Approximate values: calculated results with some random noise added.

The 3D migration energy barrier E_m obtained with approximate hybrid DFT (HSE06) for Moᵢ diffusion in LiO₃Ta (R3c, rhombohedral, charge state +2, unpaired electrons: 2) is about 2.25 eV.
The table lists the approximate hybrid DFT (HSE06) (0/+) level's depth below the conduction band minimum for a pair made of a fluorine-on-oxygen substitution and a nitrogen-on-oxygen substitution (F_{O}–N_{O}) in α-quartz GeO₂ (P3₁21) (remark: F_O–N_O(+1) has rearranged away from the named sites; F_O–N_O(0) has rearranged away from the named sites) as about 4.30 eV.
The approximate hybrid DFT (HSE06) data give the substitutional impurity energy in the third atomic plane of silicon, referenced to the principal interface site for bismuth substituted for germanium or silicon at the interface of Si₀.₅Ge₀.₅ grown on Si(001) (at a coverage of 1.69 × 10¹⁴ atoms cm⁻²) (remark: the alloy is an ordered stand-in) as -0.02 eV.
For a system consisting of a pair made of a beryllium-on-aluminum substitution and a magnesium-on-aluminum substitution (Be_{Al}–Mg_{Al}) in 2H-AlN, the approximate hybrid DFT (HSE06) pairing energy (neutral pair from neutral constituents, energy released on pairing) is about 0.29 eV.
Turning to tetragonal ZnGa₂S₄ (100) with a tetragonal CsAuCl₃ (001) overlayer, the approximate r2SCAN+rVV10 with HSE06 band edges valence band offset E_v(CsAuCl₃) − E_v(ZnGa₂S₄) amounts to about 2.7 eV.
[approximate hybrid DFT (HSE06)] The (0/2+) level relative to the valence band maximum for a pair made of a phosphorus-on-silicon substitution and an interstitial hydrogen atom (P_{Si}–Hᵢ) in 3C-CSi is 1.33 eV.
